Machine-learning estimates for possibly hypothetical materials

Calculations on C10H6Cl6CdN2 in P-4b2 with ML-r²SCAN+rVV10 yield a C11 of 29 GPa.
With ML-r2SCAN, we obtain for CuNiSiS4 in Imma a C11 of 176 GPa.
Calculations on radium vanadium gold selenide (Ra10V2AuSe9) in P2/m with ML-r2SCAN yield a C11 of 57 GPa.
With ML-r2SCAN, we obtain for scandium oxide (ScO3) in Imm2 a C11 of 256 GPa.
With ML-r2SCAN, we obtain for Mg2Rh2In in P4/mbm a C11 of 198 GPa.
With ML-r2SCAN, we obtain for Y3Ni4Ge4 in Immm a C11 of 198 GPa.
With ML-r2SCAN, we obtain for Ba6La2Al20Fe5Ag15 in R-3m a C11 of 113 GPa.
With ML-r²SCAN+rVV10, we obtain for BaSrAs in P4/nmm a C11 of 50 GPa.